Learned estimates of DFT results for real and hypothetical materials (not calculations).

ML-r2SCAN meta-GGA predicts that NiIr2Ca2 (Immm) has a permittivity at 633 nm (ε2) of 13.3. ML-r2SCAN meta-GGA predicts that Ba2AgMg8 (P-3) has a permittivity at 633 nm (ε2) of 14.7. ML-r2SCAN meta-GGA predicts that ZrSc3N4 (R-3) has a permittivity at 633 nm (ε2) of 0.6. ML-r2SCAN meta-GGA predicts that Pd5IrMg6 (Cmmm) has a permittivity at 633 nm (ε2) of 13.7. ML-r²SCAN+rVV10 gives YLaCd2S4 (P2/m) a permittivity at 633 nm (ε2) of 2.2. ML-r2SCAN meta-GGA gives Au2Pd4Ca (Aea2) a permittivity at 633 nm (ε2) of 17.4. ML-r2SCAN meta-GGA predicts that ZnAuIn2 (Fm-3m) has a permittivity at 633 nm (ε2) of 17.7. ML-r2SCAN meta-GGA predicts that HfTi3Sb2As2 (P3m1) has a permittivity at 633 nm (ε2) of 17.1.